A fitted model's guesses for materials that may not exist (not first-principles results):

ML-r2SCAN run on MnPd14Cu in P4/mmm, no. 123 finished: reflectance (633 nm) = 70 %
ML-r2SCAN run on BaLaC4 in I41/amd, no. 141 finished: reflectance (633 nm) = 38 %
ML-r2SCAN run on Pt4IrCu2 in R-3m, no. 166 finished: reflectance (633 nm) = 74 %
ML-r²SCAN+rVV10 run on Mo2Sb3P2 in Pmm2, no. 25 finished: reflectance (633 nm) = 47 %
ML-r2SCAN run on La4MgRu3 in P4/mmm, no. 123 finished: reflectance (633 nm) = 56 %
ML-r2SCAN run on Sc6Sn2Si in P-62m, no. 189 finished: reflectance (633 nm) = 51 %
ML-r2SCAN run on Ac2GaSb3 in P-4m2, no. 115 finished: reflectance (633 nm) = 39 %
ML-r2SCAN run on Ni9Y2Ga in P4/mmm finished: reflectance (633 nm) = 64 %
ML-r2SCAN run on BiSc6Zr4 in Cmcm, no. 63 finished: reflectance (633 nm) = 54 %
ML-r2SCAN run on Ba8CuAu2 in C2/m, no. 12 finished: reflectance (633 nm) = 63 %
ML-r2SCAN run on Ba2Zn3Sb4Al in P-4m2, no. 115 finished: reflectance (633 nm) = 45 %
ML-r2SCAN run on La6Si8AgGe6Rh7 in Cmmm finished: reflectance (633 nm) = 47 %